Neural-network predictions for materials that may not exist

At the ML-DFT (r2SCAN) level, GdHfSn (P4/nmm) shows a K0 of 78 GPa. At the ML-DFT (r2SCAN) level, YbPd₂O₄ (I4₁/a) shows a K0 of 172 GPa. According to ML-DFT (r2SCAN), Li₈GeO₃N₂ (P1) has a K0 of 81 GPa. According to ML-DFT (r2SCAN), AlV₄Se₈ (R3m) has a K0 of 66 GPa. At the ML-DFT (r2SCAN) level, Cr₂Pd₉Sb (P4/mmm) shows a K0 of 166 GPa. At the ML-DFT (r2SCAN) level, Sc₂ZrN₃ (P-3m1) shows a K0 of 230 GPa. At the ML-r2SCAN+rVV10 level, Y2Te3 (P-1) shows a K0 of 35 GPa. At the ML-r2SCAN+rVV10 level, NaFe₁₂As₆ (P-31m) shows a K0 of 86 GPa.